Formula, Symmetry, System, Theory, Remark, E_CBM - E(+/0) [eV]
GeSi2As3, No. 12, P dopant on an As site, ML-HSE06, further charges may be stable, 1.54
diindium trioxide, No. 12, Zr dopant on an In site, ML-HSE06, further charges may be stable, 0.00
diyttrium triselenide, No. 70, O dopant on a Se site, ML-r2SCAN+rVV10 with HSE06 band edges, further charges may be stable, 2.19
Sr3GeO, No. 62, La dopant on a Sr site, ML-r2SCAN+rVV10 with HSE06 band edges, further charges may be stable, 0.01
Ta7AsO16, No. 71, As vacancy, ML-r2SCAN with HSE06 band edges, further charges may be stable, 1.84
Zn2GeSnP4, No. 82, Al dopant on a Ge site, ML-r2SCAN with HSE06 band edges, further charges may be stable, 1.87
Sb2TeSe2, No. 160, Se on the Sb site, ML-r2SCAN+rVV10 with HSE06 band edges, further charges may be stable, 0.44
Ba3Sr3Sb2N2, P63/mmc, Bi on Sr's site, ML-r2SCAN+rVV10 with HSE06 band edges, further charges may be stable, 0.50
C36H38, No. 2, C self-interstitial, ML-r2SCAN with HSE06 band edges, further charges may be stable, 2.91
ordered Mg0.75Zn0.25O, No. 221, F dopant on an O site, ML-HSE06, further charges may be stable, 0.03
YBrF2, No. 166, F vacancy, ML-HSE06, further charges may be stable, 1.80
Ag3AuSe2, I4132, Cl on Se's site, ML-DD-RSH-CAM, further charges may be stable, 0.00